Surrogate-model predictions

Task: estimate the ML-predicted r²SCAN+rVV10 result for R-3m Bi₃Se₄(0001) on a C2/m CuAl(001) substrate.
Answer: W_sep 1.2 J/m^2

Task: estimate the ML-predicted r²SCAN+rVV10 result for R-3m RbTbS₂(10-14) on an Ibam SiS₂(110) substrate.
Answer: W_sep 0.2 J/m^2

Q: What does ML-predicted r²SCAN+rVV10 give for P4/mmm MnPd(001) on Pm-3m NbIr3(111)?
A: The W_sep is 4.5 J/m^2.

Q: What does ML-predicted r²SCAN+rVV10 give for P6₃/mmc Be(10-11) on a P6₃/mcm Zr₅Al₃C(10-10) substrate?
A: The W_sep is 3.1 J/m^2.

Task: estimate the ML-predicted r²SCAN+rVV10 result for Fd-3m PrMg₂(111) on an I-42d MgSiAs₂(100) substrate (remark: this method failed a lab check: work of separation).
Answer: W_sep 2.1 J/m^2

Q: What does ML-predicted r²SCAN+rVV10 give for R-3 Mo₃Te₄(01-12) on a P4/mmm MnPt(001) substrate?
A: The W_sep is 1.7 J/m^2.

Task: estimate the ML-predicted r²SCAN+rVV10 result for I4/mcm Ta₂Ni(211) on a P6₃/mmc Ti(0001) substrate.
Answer: W_sep 4.8 J/m^2

Task: estimate the ML-predicted r²SCAN+rVV10 result for P6₃/mmc BN(0001) on a R-3m Bi₄Te₃(10-11) substrate.
Answer: W_sep 0.2 J/m^2

Q: What does ML-predicted r²SCAN+rVV10 give for P63mc ZnS(0001)A [4H polytype] on R-3m Sb2Te3(0001)?
A: The W_sep is 0.3 J/m^2.

Task: estimate the ML-predicted r²SCAN+rVV10 result for Pm-3n Mo₃Ga(100) on a R-3m RbSmS₂(0001) substrate (remark: this method failed a lab check: work of separation).
Answer: W_sep 0.4 J/m^2

Q: What does ML-predicted r²SCAN+rVV10 give for Cmcm TiSi₂(001) on a Fm-3m CaO(100) substrate (remark: this method failed a lab check: work of separation)?
A: The W_sep is 0.9 J/m^2.

Q: What does ML-predicted r²SCAN+rVV10 give for Fm-3m PtSn2(110) on I-42d ZnSiAs2(110) (remark: this method failed a lab check: work of separation)?
A: The W_sep is 0.9 J/m^2.

Q: What does ML-predicted r²SCAN+rVV10 give for Pnma Nb₂C(100) on an I4₁md TaAs(103) substrate?
A: The W_sep is 2.9 J/m^2.

Task: estimate the ML-predicted r²SCAN+rVV10 result for Cmcm Pd₃Te₂(010) on a Pnma Sb₂S₃(101) substrate (remark: this method failed a lab check: work of separation).
Answer: W_sep 0.8 J/m^2

Q: What does ML-predicted r²SCAN+rVV10 give for I-42d CaGeN2(110) on Fd-3m Si(110)?
A: The W_sep is 2 J/m^2.

Task: estimate the ML-predicted r²SCAN+rVV10 result for P-3m1 Ti₂O(10-10) on an I4₁/amd Sn(101) substrate.
Answer: W_sep 3.2 J/m^2